Estimates for ideal, clean interfaces

formula & method & remark & ideal work of separation [J/m²] \\
\hline
cubic Ni3Si(100)/hexagonal Pd2Ge(10-10) junction & estimated r2SCAN+rVV10 & - & 4.1 \\
hexagonal YB2(10-11)/cubic TiW(100) [bcc (100)] junction & estimated r2SCAN+rVV10 & - & 3.4 \\
hexagonal MoSe2(0001)/hexagonal Zr2N2S(0001) junction & estimated r2SCAN+rVV10 & - & 0.3 \\
rhombohedral Ni3C(10-14)/orthorhombic AuSn4(001) junction & estimated r2SCAN+rVV10 & - & 3.1 \\
cubic YH2(111)/tetragonal MnPt(101) junction & estimated r2SCAN+rVV10 & - & 2.2 \\
orthorhombic SrCO3(100)/rhombohedral InF3(0001) junction & estimated r2SCAN+rVV10 & - & 0.8 \\
cubic LiAlSi(100)/hexagonal LaSeF(10-10) junction & estimated r2SCAN+rVV10 & - & 1.1 \\
Sr(001)/NiSi(111) stack & estimated r2SCAN+rVV10 & this method has passed no lab check, and failed one on pairs that react & 1.9 \\
cubic LaNi2(111)/cubic Yb(100) junction & estimated r2SCAN+rVV10 & - & 1.7 \\
cubic Ta3Al2C(110)/monoclinic Cu6Sn5(100) junction & estimated r2SCAN+rVV10 & - & 3.1 \\
CoAl(110) on Mo-ended Mo3Si(110) (A15 structure) & estimated r2SCAN+rVV10 & this method has passed no lab check, and failed one on pairs that react & 4.5 \\
La(001) on HfSi(210) (FeB structure) & estimated r2SCAN+rVV10 & this method has passed no lab check, and failed one on pairs that react & 2.4 \\
R-3m KHoS2(10-14) on Cmc21 BaMgF4(010) & estimated r2SCAN+rVV10 & - & 0.7 \\
rhombohedral LaCuO3(01-12)/hexagonal PbI2(0001) junction & estimated r2SCAN+rVV10 & this method failed a lab check: work of separation & 0.4 \\
orthorhombic MoP2(010)/tetragonal WSi2(001) junction & estimated r2SCAN+rVV10 & - & 2.2 \\
orthorhombic Cu2SnTe3(010)/orthorhombic LaOS(201) junction & estimated r2SCAN+rVV10 & this method failed a lab check: work of separation & 0.5 \\
P4/mmm CuAu(001) on Pnma Sb2S3(100) & estimated r2SCAN+rVV10 & this method failed a lab check: work of separation & 1.6 \\
TiAl(101)/OsO2(101) stack & estimated r2SCAN+rVV10 & this method has passed no lab check, and failed one on pairs that react & 4.8 \\
orthorhombic LaRh(001)/orthorhombic Cu2GeTe3(121) junction & estimated r2SCAN+rVV10 & - & 2.3 \\
cubic YSe(100)/tetragonal TiAl(110) junction & estimated r2SCAN+rVV10 & - & 2 \\
hexagonal WC(10-10)/cubic Co3O4(100) junction & estimated r2SCAN+rVV10 & this method failed a lab check: work of separation & 3 \\
P-421m BaS3(100) on P63mc GaN(10-10) & estimated r2SCAN+rVV10 & - & 0.7 \\
cubic Cu(110)/cubic CoSi2(110) junction & estimated r2SCAN+rVV10 & - & 3.1 \\
hexagonal CdBr2(0001)/trigonal CaCd2As2(0001) junction & estimated r2SCAN+rVV10 & - & 0.3 \\